Output of a DFT surrogate (not first-principles results).

[ML-r²SCAN+rVV10] PtTlPb(221) slab [P4/mbm]: work function φ = 4.0 eV